Calculated results with some random noise added

polar orthorhombic HfO2, interstitial Mo atoms carrying total charge +2 by approximate r2SCAN (remark: If the spin changes on the way, to 2 unpaired electrons, the barrier in r2SCAN could be as low as 2.79 eV; If the spin changes on the way, to 2 unpaired electrons, the barrier in HSE06 could be as low as 2.98 eV) → hopping barrier for long-range diffusion (along [1 0 0]) 2.76 eV
silicon, complex of Se on the Si site and Te at a Si site by approximate HSE06 → binding energy for E_F pinned at the valence band's top 0 eV
cubic Y2O3 [Ia-3], Si on Y's site next to interstitial H by approximate HSE06 → (+2/0) level measured from the valence band maximum 3.88 eV
wurtzite ZnO, nearest-neighbor pair of a magnesium atom occupying a zinc site and substitutional lithium on the zinc sublattice by approximate HSE06 (remark: a level of Li_Zn(0) may be missing; Li_Zn probably holds its hole too weakly here) → binding energy (positive if they attract) (between neutral defects) -0.01 eV
monoclinic ZrO2, F in place of one O atom by approximate HSE06 → ε(+1/0) referenced to the valence band edge 4.71 eV
TaC, vacancy-mediated Ti_Ta (V_Ta partner), rock-salt by approximate r2SCAN (remark: The lowest form has the vacancy as far from the guest as the definition allows, so they may repel, and be kept together only by the definition) → energy barrier for diffusion (excluding formation) (in all three dimensions) 4.56 eV
c-In2O3, nearest-neighbour configuration of the Mg_In substitutional defect and Si at a site normally held by In by approximate HSE06 → binding energy (positive if they attract) (between neutral defects) 2.67 eV
HfZrO4 [Pc], nearest-neighbour pair of Y on the Zr sublattice and one Al atom in place of a host Zr atom, an ordered alloy by approximate HSE06 → pair binding energy at total charge -2 -0.21 eV
GeO2 [P3121], mobile interstitial Zr in the +4 charge state, α-quartz by approximate HSE06 → rate-limiting migration barrier (along [0 0 1]) 0.6 eV
wurtzite GaN [P63mc], substitutional B on the Ga sublattice paired with the Ga vacancy by approximate HSE06 (remark: B_Ga–v_Ga can rearrange into a lower defect) → reaction energy gain for B_Ga(0) + v_Ga(-1) → B_Ga–v_Ga(-1) 0.46 eV
3C-SiC, vacancy-mediated N_C (V_C partner) in charge state +2, unpaired electrons: 1 by approximate r2SCAN → migration enthalpy (in all three dimensions) 4.38 eV
β-Ga2O3, Ti_Ga substitutional defect and the V_O defect on neighbouring sites by approximate HSE06 → +1/0 charge-state transition energy above the VBM 3.18 eV
BN, substitutional As on the N sublattice diffusing with a N vacancy carrying total charge +1, hexagonal by approximate r2SCAN → migration enthalpy (within the (0 0 1) plane) 5.17 eV
C54 TiSi2, P_Si + V_Si complex by approximate r2SCAN → diffusion barrier (along [1 0 0]) 0.9 eV
wurtzite AlN, missing Al atom beside a Mg_Al substitution by approximate HSE06 (remark: Mg_Al–v_Al can rearrange into a lower defect; v_Al can rearrange into a lower defect) → energy lowering upon pairing, Mg_Al(-1) + v_Al(-2) → Mg_Al–v_Al(-3) -0.75 eV
C [Fd-3m], complex of S in place of one C atom and S substituting for C by approximate HSE06 → binding energy (positive if they attract) (between neutral defects) 1.49 eV